According to ML-hybrid DFT (HSE06), interstitial H in BeO in P63mc (remark: further charges may be stable) has a transition level above valence band (+1/0) of 5.4 eV.
At the ML-r²SCAN with HSE06 band edges level, a hydrogen interstitial in trigonal ordered Mg$_{0.2}$Zn$_{0.8}$O in P3m1 (remark: further charges may be stable) shows a transition level above valence band (+1/0) of 2.7 eV.
At the ML-hybrid DFT (HSE06) level, Ge substituting for N (Ge_{N}) in C9H7AgN2 in P21 (remark: further charges may be stable) shows a transition level above valence band (+1/0) of 0.6 eV.
According to ML-hybrid DFT (HSE06), holmium at the calcium position in rhombohedral Pt$_{3}$Ca$_{2}$O$_{8}$ in R-3m (remark: further charges may be stable; 4f levels left out) has a transition level above valence band (+1/0) of 2.0 eV.